Within ML-r²SCAN with hybrid band edges, amorphous GaAlO3 on monolayer WSe2 (remark: a learned potential made the glass; this method failed a lab check) is found to have an electron barrier of 0.1 eV. Within an ML model of a dielectric-dependent hybrid + spin-orbit coupling, the PbTi<sub>x</sub>Ge<sub>1−x</sub>O<sub>3</sub> (x = 0.25)/La<sub>x</sub>Bi<sub>1−x</sub>AlO<sub>3</sub> (x = 0.5) heterojunction on LaAlO<sub>3</sub>(001) (remark: this method failed a lab check) is found to have an electron barrier from the first layer into the second of 0.7 eV. Within ML-r²SCAN, amorphous Co55Fe31B5Sc9 (remark: a learned potential made the glass) is found to have a density of 7.5 g/cm³. Within ML-HSE06, the BaCu<sub>2</sub>S<sub>2</sub>(100) surface (P2<sub>1</sub>/c) (from the bulk band edges) is found to have an ionization energy of 3.8 eV. Within ML-r²SCAN+rVV10, I4/mmm Ba<sub>4</sub>As<sub>2</sub>O(110) on F-43m InP(110) (remark: this method failed a lab check) is found to have a work of separation of 0.6 J/m². Within ML-r²SCAN+rVV10, the (100) surface of Na3PSe4 (P-421c) is found to have a surface energy of 0.3 J/m². Within ML-r²SCAN+rVV10, non-crystalline Mg<sub>0.47</sub>Si<sub>0.42</sub>W<sub>0.11</sub>O<sub>1.64</sub> (remark: a learned potential made the glass) is found to have a Young's modulus of 85 GPa. Within ML-r²SCAN+rVV10, the Ag<sub>2</sub>AuBa<sub>2</sub>Br<sub>9</sub>Hg<sub>2</sub>(001) surface (P2<sub>1</sub>/m) is found to have a surface energy of 0.2 J/m². NiO<sub>6</sub>RhSr<sub>2</sub> (I4/m) was studied in ML-r²SCAN+U and HSE06, where its electronic permittivity equals 8. Within ML-HSE06, ClCrCsO<sub>3</sub> (P2<sub>1</sub>/c) is found to have a predicted band gap of 4.4 eV. Within ML-r²SCAN+rVV10, Sn5STe4 (R3m) is found to have a shear modulus of 23 GPa. 6H-SiC(0001) covered by VP<sub>4</sub> was studied in ML-r²SCAN with HSE06 band edges (remark: this method failed a lab check), where its electron barrier equals 0.4 eV. Within ML-r²SCAN, Si<sub>2</sub>SnSr<sub>5</sub> (I4/mcm) is found to have a shear modulus of 23 GPa. amorphous Si6S94 was studied in ML-r²SCAN+rVV10 (remark: a learned potential made the glass), where its formation energy equals -0.1 eV/atom. Within ML-r²SCAN, the Va<sub>H</sub><sup>0</sup> defect in C<sub>6</sub>H<sub>8</sub>K<sub>2</sub>O<sub>8</sub> (P2<sub>1</sub>/c) (hydrogen chemical potential at its upper limit) is found to have a formation energy of 2.3 eV. Within ML-r²SCAN+rVV10, non-crystalline Ti<sub>0.45</sub>Si<sub>0.42</sub>Ta<sub>0.13</sub>O<sub>2.06</sub> (remark: a learned potential made the glass) is found to have a Young's modulus of 78 GPa.